# Estimates from a network trained on simulations for known or invented materials (not calculations)

We ran ML-DFT (r2SCAN) on CoIr4Ga3 (I4/mmm) and found that its reflectance (633 nm) is 50 %.

When AcAsO4 (P2_1/c, No. 14) is calculated with ML-r2SCAN+rVV10, the magnetic moment is 0.00 μB per atom.

When La3V7Ge4 (C2/m) is calculated with ML-DFT (r2SCAN), the interband ε2 (2 eV) is 21.

When P(Sc) in ScGaP2 (I-42d, No. 122) is calculated with ML-r2SCAN with HSE06 band edges (remark: further charges may be stable), the transition level below conduction band (0/-1) is 0.4 eV.

When In2Na2SiSe6 (P1, No. 1) is calculated with ML-DD-r2SCANH with spin-orbit coupling, the excess of the least direct gap over the band gap by DD-r2SCANH is 0.04 eV.

We ran ML-DFT (r2SCAN) on CoIr5Te4 (I222) and found that its magnetic moment is 0.00 μB per atom.

We ran ML-r2SCAN+rVV10 on AgC10N2H8Cl4 (P-1) and found that its longitudinal sound speed is 3.1 km/s.

We ran ML-DFT (r2SCAN) on Ir12Nb2MnTi5Sr2 (P-42m, No. 111) and found that its elastic constant (C11) is 313 GPa.

When La2S2Se (I4/mmm, No. 139) is calculated with ML-r2SCAN shifted to the HSE06 gap+SOC, the refractive index at long wavelengths is 2.6.

We ran ML-r2SCAN+rVV10 and r2SCAN on AlKGeSe4 (Imm2, No. 44) and found that its hole polaron mass is 1.9 m_e.

When GdAl2O5H (P3_1, No. 144) is calculated with ML-r2SCAN shifted to the HSE06 gap+SOC, the refractive index at 589 nm (across c) is 1.8.

When Bi2CuS4 (Fd-3m, No. 227) is calculated with ML-DFT (r2SCAN), the interband ε2 (0.5 eV) is 18.